Estimates only: a machine-learned model predicted what each named method would give, and no value below is a calculation or measurement. Some random noise has been added.

Question: For one vanadium atom in place of a host Cd atom as a nearest neighbour of substitutional P on the Te site in zinc-blende CdTe, what is the pairing energy (isolated neutral defects minus neutral pair, positive if bound) in ML-estimated HSE06? Answer: 1.6 eV.
Within the ML-estimated HSE06 approximation, the binding energy (drop in energy from two distant neutral defects to one neutral pair) for zinc-blende InP with Ge substituting for In sitting right next to an extra Cl atom between lattice sites takes the value about 0.3 eV.
For a system consisting of the H_i defect paired with N substituting for O at nearest-neighbour distance in Cu2O (remark: all defects neutral), the ML-estimated HSE06 defect-pair binding energy is 2.1 eV.
The neutral binding energy (referenced to the two isolated neutral defects, positive if pairing is favoured) for zinc-blende AlAs with C at a site normally held by As sitting right next to Se on the As sublattice, according to ML-estimated HSE06, is 1.83 eV.
[ML-estimated HSE06] The pair dissociation energy (energy needed to split the neutral pair into isolated neutral defects) for an extra B atom between lattice sites as a nearest neighbour of Li on the Zn sublattice in ZnTe is 2.0 eV.
According to ML-estimated HSE06, the defect binding energy (pair and separate parts all uncharged, positive means bound) for the first-neighbour pair formed by C at a site normally held by Ca and a single Ti interstitial in CaF2 equals 4.44 eV.
Density functional theory with ML-estimated HSE06 puts the binding energy (cost of moving the two defects far apart, all species neutral) for bulk 2H-WS2 containing a vacant W site and the Hf_i defect as nearest neighbours at 5.4 eV.
For interstitial Al with interstitial Mo as its nearest neighbour in 3C-SiC, the defect-pair binding energy (all species neutral, positive for attraction) expected from ML-estimated HSE06 is 2.28 eV.
Going by ML-estimated HSE06, the pair binding strength (energy by which the neutral pair lies below its separate neutral constituents) for C occupying one O site adjacent to Br at a site normally held by O in TiO2 (I41/amd) should be about 2.5 eV.
